At the ML-r2SCAN level, La2RuCN2 [No. 71] shows an intrinsic resistivity at 300 K of 40 micro-ohm cm.

At the ML-r²SCAN and HSE06 level, lithium strontium vanadate [No. 82] shows an electronic contribution to the dielectric constant of 3.1.

At the ML-r²SCAN+rVV10 with HSE06 band edges level, Rh(110)/1L-TiS3 (remark: this method failed a lab check) shows an n-SBH of 0.2 eV.

According to ML-r2SCAN, the (100) Hf4NbSn3 surface [No. 140] has a work function Φ of 3.9 eV.

At the ML-revTPSS level, NbGa5Si6Ru3Pt3 [P-1] shows a formation energy from the elements of -0.6 eV atom⁻¹.

At the ML-r²SCAN+rVV10 level, C24H20AlCl4Sb [No. 82] shows a me* of 4 m₀.

According to ML-r²SCAN+rVV10 with HSE06 band edges, a NiSi(111) contact to Ba2SnO4(001) (remark: this method failed a lab check) has an n-SBH of 0.8 eV.

According to ML-r²SCAN+D3, melt-quenched amorphous Ge–Si–Te–Se (29 at.% Ge, 9 at.% Si, 34 at.% Te and 28 at.% Se) (remark: a learned potential made the glass) has a formation energy E_f of -0.1 eV atom⁻¹.

At the ML-r2SCAN level, InGaAs2(110) with a TiGa3 overlayer shows an interfacial energy γ of 1.0 J/m2.

According to ML-r2SCAN, a dilute Ba solute in Al [I-43m] has an enthalpy of solution from the pure element of 2.6 eV.

At the ML-HSE06 on a learned potential's paths level, Hg diffusion via vacancies in Hg2CrVS6 [No. 7] (ion charge: 2, path: the easiest) shows a migration energy of 0.7 eV.

According to an ML model of the study of a defect (r²SCAN+rVV10, against HSE06's band edges), a S interstitial defect in ordered Mg0.5Cd0.5GeAs2 [No. 82] (remark: further charges may be stable) has a defect formation energy E_f (EF at midgap, most favorable chemical potentials) of 2.6 eV.

At the ML model of a learned potential level, melt-quenched amorphous As–Se–S (27 at.% As, 13 at.% Se and 60 at.% S) shows a mass density of 2.9 g/cm^3.

According to ML-r²SCAN+rVV10 with HSE06 band edges, WSi2(110)/1L-SnSe (remark: this method failed a lab check) has an n-SBH of 0.6 eV.

According to ML-HSE06, Cu2PtSi [No. 123] has an estimated band-gap energy of 0.0 eV.

At the ML-r2SCAN level, Cs2CaGeO4 [No. 82] (remark: without LO-TO splitting) shows a top zone-centre optical mode of 733 cm^-1.